ML estimates (not calculations).

ML-RPBE run on Co₂VP [Fm3̄m, #225], (1 1 0) slab finished: adsorption energy of H by RPBE = -0.66 eV
ML-RPBE run on FePd₃Pt₂ [Cmmm, #65], (0 1 0) slab finished: adsorption energy of H by RPBE = -0.32 eV
ML-DFT-r2SCAN run on La3Ru3Ga [Cmcm], (010) surface finished: adsorption energy of OH by r2SCAN = -1.93 eV
ML-RPBE run on Ca₇Mn₃Ga₅Fe₃As₇ [P4/nmm, #129], (1 1 2) slab finished: adsorption energy of OH by RPBE = -1.37 eV
ML-DFT-r2SCAN run on AgBi₃ [Imm2, #44], (0 1 0) slab finished: adsorption energy of C by r2SCAN = 4.64 eV
ML-BEEF-vdW, on RPBE's structures run on NbPt₃Al₂ [P3̄m1, #164], (112̄0) slab finished: adsorption energy of H by BEEF-vdW = -0.38 eV
ML-DFT-r2SCAN run on triiron boride (Fe₃B) [Pnma, #62], (0 1 1) slab finished: adsorption energy of O by r2SCAN = -1.07 eV
an ML model of the study of adsorption in HSE06+D4 (starting from r²SCAN's structures) run on Ba3SrPt3 [P4/mmm], (110) surface finished: adsorption energy of H by HSE06+D4 = -0.70 eV